Estimates from a network trained on simulations (not calculations):

| compound | space group | system | functional | remark | result |
|---|---|---|---|---|---|
| Co₃Pt₃TiHf₂ | Pmm2 | - | ML-r2SCAN | - | modulus of rigidity (G) 75 GPa |
| PuPbO₄ | P1 | - | ML-HSE06 | - | estimated E_gap 2.1 eV |
| tetragonal Y₂BiO₂(001) on a perovskite CaSnO₃(100) substrate | - | - | ML-r2SCAN+rVV10 with HSE06 band edges | this method failed a lab check | barrier height Φ_Bn -0.2 eV |
| Zr₆Ga₂P₃Pd | Pmm2 | - | ML-r2SCAN | - | enthalpy of formation -1.1 eV/atom |
| Ac₃Sr₃Si₄ | Amm2 | - | ML-r2SCAN | - | plasma frequency 1.4 eV |
| amorphous S63Si29Pb8 oxide | - | - | ML-r2SCAN with HSE06's shift | a learned potential made the glass; this method failed a lab check | estimated Tauc-plot optical bandgap 6.1 eV |
| N-terminated Ta₂N(0001) (ε-Fe2N structure) covered by Hf(0001) | - | - | ML-r2SCAN+rVV10 | this method failed a lab check | work of separation 5.3 J/m² |
| TiO₂(100) (rutile structure) covered by Cu(111) | - | - | ML-r2SCAN+rVV10 | this method failed a lab check | work of separation 0.7 J/m² |
| Ag₂LiBr₃ | Cc | - | ML-r2SCAN+rVV10 | - | electron effective mass 0.3 m_e |
| N in Ir at 750 K | - | - | ML-r2SCAN | - | ΔG_seg (bulk → GB) -1.1 eV |
| cubic TiRu(110) deposited on tetragonal Bi₂O₂Se(103) | - | - | ML-r2SCAN+rVV10 | this method failed a lab check | work of separation 2.8 J/m² |
| TeSe₄ | P1̄ | - | ML-r2SCAN | - | electronic dielectric constant 11 |
| Ir₂RhY₃(100) | P4/mmm | - | ML-r2SCAN | - | work function φ 3.6 eV |
| amorphous GaSiTiInOx (Ga:Si:Ti:In = 32:25:25:18) | - | - | ML-r2SCAN+rVV10 | a learned potential made the glass | per-atom formation energy -2.6 eV/atom |
| Ag6TaNbS8 | P-4m2 | (110) surface, from the bulk band edges | ML-r2SCAN | - | valence band maximum below the vacuum level 4.6 eV |
| Ir₂Co₇ | P3̄1m | - | ML-r2SCAN, quasi-harmonic to first order | - | α_V/3 at 300 K (r2SCAN) 10 10⁻⁶/K |